Predictions of a model fitted to DFT for real and hypothetical materials (not first-principles results).

Formula  Space group  System  Method  Remark  Result
BaPdSi<sub>4</sub>  No. 12  -  ML-r²SCAN  -  formation energy -0.4 eV per atom
PdSe(001)/ScAlN<sub>2</sub>(110) [wurtzite (10-10)] junction  -  -  ML-r2SCAN+rVV10  this method failed a lab check  work of separation 1.5 J/m²
ScGa in contact with AlGaAs<sub>2</sub>(001)  -  -  ML-r²SCAN  -  interface energy -0.3 J/m²
NdLuSc2O6  R3  -  ML-r²SCAN  -  electron effective mass 2.3 electron masses
amorphous Si<sub>0.73</sub>Al<sub>0.27</sub>O<sub>1.032</sub>N<sub>0.556</sub>  -  -  ML-HSE  a learned potential made the glass  estimated gap with tail states 4.7 eV
AgCd<sub>2</sub>BO<sub>4</sub>  No. 121  V<sub>B</sub> defect  ML-HSE  further charges may be stable  transition level above valence band (+1/0) 0.9 eV
Si<sub>2</sub>GeS<sub>6</sub>  No. 118  Cl<sub>S</sub> defect, under the most favorable growth conditions for the defect  ML-r2SCAN with HSE06 band edges  further charges may be stable  formation energy with Fermi level in mid gap 1.2 eV
Rb<sub>4</sub>Y<sub>2</sub>O<sub>5</sub>  No. 14  (100)-oriented surface  ML-r²SCAN  -  ionization energy 2.7 eV
V10ZnCoCu10  Pmc21  -  ML-r²SCAN  -  mean linear thermal expansion at 300 K 12 ppm/K
LaMg<sub>2</sub>Cu<sub>2</sub>  No. 139  -  ML-r²SCAN  -  estimated band gap 0.0 eV
Sc<sub>8</sub>O<sub>5</sub>N  No. 123  -  ML-r²SCAN  -  estimated band gap 0.0 eV
BaCa<sub>2</sub>I<sub>2</sub>O<sub>2</sub>  No. 12  -  ML-r2SCAN+rVV10  -  hole mass 1.8 m_e
two-layer MgGa<sub>2</sub>Se<sub>4</sub> slab  -  -  ML-r2SCAN+rVV10  this method failed a lab check  work of separation 0.25 J/m²
Cs<sub>5</sub>CeMg<sub>2</sub>Te<sub>2</sub>Se<sub>6</sub>  No. 18  -  ML-r2SCAN+rVV10  -  electron effective mass 5 electron masses
Ta3Al on amorphous HfSiO4  -  -  ML-r²SCAN  a learned potential made the glass  unrelaxed work of separation 1.6 J/m²
amorphous Al<sub>0.42</sub>Sr<sub>0.34</sub>Si<sub>0.18</sub>Ti<sub>0.06</sub>O<sub>0.818</sub>N<sub>0.421</sub>  -  -  ML-r²SCAN  a learned potential made the glass  formation energy -2.5 eV/atom
Ga<sub>0.125</sub>Al<sub>0.875</sub>P/Ga<sub>0.3125</sub>Al<sub>0.6875</sub>As heterostructure, strained to Ge (110)  -  -  ML-HSE06+SOC  this method failed a lab check  electron barrier from the first layer into the second 0.4 eV
In0.1875Al0.625Ga0.1875As/In0.75Al0.25As on InP(001)  -  -  ML-HSE06+SOC  this method failed a lab check  hole barrier from the first layer into the second -0.2 eV
TiTaSbO<sub>6</sub>  No. 9  -  ML-r2SCAN+rVV10  -  bulk modulus 120 GPa
Cd<sub>2</sub>InSb<sub>5</sub>  No. 12  -  ML-r2SCAN+rVV10  -  bulk modulus 36 GPa
amorphous 75.8SiO<sub>2</sub>·14.3MgO·6La<sub>2</sub>O<sub>3</sub>·3.8P<sub>2</sub>O<sub>5</sub>  -  -  ML-r2SCAN+rVV10  a learned potential made the glass  formation energy -3.0 eV/atom
largely disordered Zr3Os on amorphous Al2O3 with 7 O/nm² between them  -  -  ML-r²SCAN  a learned potential made the glass; this method failed a lab check  effective work function 3.4 eV
Ho<sub>2</sub>OF  No. 217  (100)-oriented surface  ML-RPBE  -  adsorption energy of N by RPBE -2.3 eV
crystalline Ti3NbN4 on amorphous Al2O3 with 7 O/nm² between them  -  -  ML-r²SCAN  a learned potential made the glass  unrelaxed work of separation 4.0 J/m²